Properties predicted by machine learning (not first-principles results)

Ti2O3F2 [C2] | ML-r²SCAN0 | low-frequency dielectric constant: 33.7
Ta3Nb2Al5O20 [Pna2_1] | ML-r²SCAN | low-frequency dielectric constant: 21.8
TbYH2S4 [P-4] | ML-r²SCAN and r²SCAN+rVV10 | low-frequency dielectric constant: 13.5
Lu3Y13O24 [P1] | ML-r²SCANh | low-frequency dielectric constant: 12.3
La4Sc2O9 [P2_1/c] | ML-r²SCANh | low-frequency dielectric constant: 23.4
CdSiO3 [Imma] | ML-r²SCAN | low-frequency dielectric constant: 19.4
CeCuZn7Co15S32 [R3m] | ML-r²SCANh | low-frequency dielectric constant: 13.2
Ca4In(SH)S5 [R-3m] | ML-r²SCAN | low-frequency dielectric constant: 13.8
Pb4(CO3)Cl6·H2O [P2_1/m] | ML-r²SCAN | low-frequency dielectric constant: 32.5
La2AgPtO6 [C2/m] | ML-r²SCAN | low-frequency dielectric constant: 20.8
V6Zn6Cu3Si8Te2O38 [P21/c] | ML-r²SCAN+U, with HSE06's ε∞ | low-frequency dielectric constant: 8.8
NH4HCO2 [Pc] | ML-r²SCAN | low-frequency dielectric constant: 4.54
Rb2La6CdMo2O15 [R-3m] | ML-r²SCAN | low-frequency dielectric constant: 20.7
GdPdSbO6 [P1] | ML-r²SCAN0 | low-frequency dielectric constant: 12.8
SrHPO4·2H2O [Cc] | ML-r²SCAN and r²SCAN+rVV10 | low-frequency dielectric constant: 6.41
KDyScTe4 [P1] | ML-r²SCAN and r²SCAN+rVV10 | low-frequency dielectric constant: 14.1
PbNi2V2O8 [I4_1cd] | ML-PBEsol+U | low-frequency dielectric constant: 18.8
Be7CdGa16Te14S2 [P-1] | ML-r²SCAN and r²SCAN+rVV10 | low-frequency dielectric constant: 12.6
Ca(N3)F [P-6m2] | ML-PBE0 | low-frequency dielectric constant: 7.6
Ti2Ta2O9 [Cmmm] | ML-PBE0 | low-frequency dielectric constant: 103
AlTa2O6 [P4_2/mnm] | ML-HSE06 | low-frequency dielectric constant: 25.7
Cu3ScTe3 [R-3] | ML-r²SCAN | low-frequency dielectric constant: 24.3
Mg2Ta2O5 [P-1] | ML-r²SCANh | low-frequency dielectric constant: 13.0
MnBe4Si6Te8Se9 [P21/c] | ML-r²SCAN+rVV10 and HSE06 | low-frequency dielectric constant: 7.8